Estimated by a model fitted to DFT

| Compound | Space group | Case | Method | Result |
|---|---|---|---|---|
| 4H-silicon carbide | P6_3mc, hexagonal | defect pair of Ge replacing C and vanadium replacing Si | ML-predicted HSE | binding energy (p-type limit, E_F = E_v, positive = bound) 0.58 eV |
| beta-Ga2O3 | C2/m | nearest-neighbor pair of Si at a Ga site and Cu on the Ga site | surrogate HSE06 | energy released by the reaction Cu_Ga(0) + Si_Ga(+1) → Cu_Ga–Si_Ga(+1) 0.26 eV |